Estimated by a model fitted to DFT

I4/mcm Ni2B(101) on R-3m SrZrN2(10-14) by surrogate r²SCAN+rVV10 (remark: this method failed a lab check: work of separation) => work of separation W_sep 2.35 J/m2
I41/amd MoB(001) on top of Fm-3m NbN(100) by surrogate r²SCAN+rVV10 => work of separation W_sep 3.85 J/m2
P63/mmc Ta2AlC(0001) on top of Fddd SrN6(011) by surrogate r²SCAN+rVV10 (remark: this method failed a lab check: work of separation) => work of separation W_sep 2.02 J/m2
P63/mmc AuSn(0001) on top of R-3m La2GeI2(0001) by surrogate r²SCAN+rVV10 (remark: this method failed a lab check: work of separation) => work of separation W_sep 0.33 J/m2